Machine-learning estimates, not calculations

scandium monosulfide (100) [Fm3̄m] grown on boron nitride (111)B [F4̄3m]
functional: ML-r2SCAN+rVV10
remark: this method failed a lab check: work of separation
work of separation per unit area: 1.63 J m⁻²

yttrium phosphide (100) [Fm3̄m] grown on zirconium digermanide (010) [Cmcm]
functional: ML-r2SCAN+rVV10
work of separation per unit area: 1.56 J m⁻²

LaCu₂(0001) [P6/mmm] grown on tantalum(100) [Im3̄m]
functional: ML-r2SCAN+rVV10
work of separation per unit area: 3.88 J m⁻²

tantalum(110)/nickel monosilicide (111)
functional: ML-r2SCAN+rVV10
remark: this method has passed no lab check, and failed one on pairs that react
interface separation energy: 4.45 J m⁻²

calcium titanate (100) [Pnma] grown on silver indium selenide (101) [I4̄2d]
functional: ML-r2SCAN+rVV10
work of separation per unit area: 0.52 J m⁻²

ruthenium aluminide (111) [Pm3̄m] grown on niobium-germanium(111) [Pm3̄n]
functional: ML-r2SCAN+rVV10
work of separation per unit area: 6.26 J m⁻²

zirconium monosilicide (010) [Cmcm] grown on thallium chloride (110) [Pm3̄m]
functional: ML-r2SCAN+rVV10
remark: this method failed a lab check: work of separation
work of separation per unit area: 0.59 J m⁻²

lead telluride (100) [Fm3̄m] grown on Ca₄Sb₂O(001) [I4/mmm]
functional: ML-r2SCAN+rVV10
work of separation per unit area: 0.92 J m⁻²

magnesium(0001) [P6₃/mmc] grown on indium monoselenide (0001) [R3m]
functional: ML-r2SCAN+rVV10
remark: this method failed a lab check: work of separation
work of separation per unit area: 0.28 J m⁻²

Pnma Ni2Si(101) on I4/mmm Ba4As2O(110)
functional: ML-r2SCAN+rVV10
remark: this method failed a lab check: work of separation
work of separation per unit area: 1.22 J m⁻²

Pm-3m NdCd(111) on C2/c CaGa4O7(100)
functional: ML-r2SCAN+rVV10
remark: this method failed a lab check: work of separation
work of separation per unit area: 3.1 J m⁻²

nickel nitride (101̄1) [P6₃22] grown on palladium diarsenide (110) [Pa3̄]
functional: ML-r2SCAN+rVV10
work of separation per unit area: 3.04 J m⁻²

pentatungsten trisilicide (110) [I4/mcm] grown on pentavanadium trisilicide (101) [I4/mcm]
functional: ML-r2SCAN+rVV10
work of separation per unit area: 4.73 J m⁻²

Pt₂Si₃(101̄0) [P6₃/mmc] grown on ThRh₃(100) [Pm3̄m]
functional: ML-r2SCAN+rVV10
work of separation per unit area: 4.78 J m⁻²

tantalum diboride (101̄2) [P6/mmm] grown on ruthenium ditelluride (110) [Pa3̄]
functional: ML-r2SCAN+rVV10
remark: this method failed a lab check: work of separation
work of separation per unit area: 2.73 J m⁻²

Pm-3m ThTe(110) on Fd-3m LaPt2(111)
functional: ML-r2SCAN+rVV10
work of separation per unit area: 2.17 J m⁻²

P-6m2 MoC(11-20) on P63/mmc Zr(0001)
functional: ML-r2SCAN+rVV10
work of separation per unit area: 4.7 J m⁻²

Pt₃Ge(211) [I4/mcm] grown on ditellurium pentoxide (001) [P2₁]
functional: ML-r2SCAN+rVV10
remark: this method failed a lab check: work of separation
work of separation per unit area: 0.96 J m⁻²

molybdenum(110) [Im3̄m] grown on tricalcium tungstate (010) [P2₁/c]
functional: ML-r2SCAN+rVV10
remark: this method failed a lab check: work of separation
work of separation per unit area: 2.17 J m⁻²

lanthanum monosulfide (100) [Fm3̄m] grown on Pd₇Se₂(001) [P2₁/c]
functional: ML-r2SCAN+rVV10
work of separation per unit area: 2.37 J m⁻²

niobium arsenide (001) [I4₁md] grown on tantalum hemicarbide (101̄0) [P3̄m1]
functional: ML-r2SCAN+rVV10
work of separation per unit area: 5.55 J m⁻²

C2/m Pt3Si(110) on I41/amd SrCu2O2(100)
functional: ML-r2SCAN+rVV10
remark: this method failed a lab check: work of separation
work of separation per unit area: 1.92 J m⁻²

yttrium niobate (010) [C2/c] grown on lanthanum oxytelluride (101) [I4/mmm]
functional: ML-r2SCAN+rVV10
work of separation per unit area: 0.61 J m⁻²

rubidium iodide (110) [Fm3̄m] grown on KDyS₂(101̄4) [R3̄m]
functional: ML-r2SCAN+rVV10
work of separation per unit area: 0.3 J m⁻²